Estimated by a model fitted to DFT

* WO₃ (001) (monoclinic tungsten trioxide structure) covered by Pt₃Sn (111): ML-estimated r2SCAN+rVV10 (remark: this method failed a lab check: a work of adhesion's change between two substrates) work of separation 0.7 J/m²
* P63mc CdSe(10-10) on P63/mmc Mg3BN3(10-12): ML-estimated r2SCAN+rVV10 work of separation 0.9 J/m²
* Fm-3m InTe(100) on I4/mmm K2MgH4(001): ML-estimated r2SCAN+rVV10 (remark: this method failed a lab check: work of separation) work of separation 0.3 J/m²
* CuAu₃ (111) on top of CdCl₂ (0001): ML-estimated r2SCAN+rVV10 (remark: this method failed a lab check: work of separation) work of separation 0.4 J/m²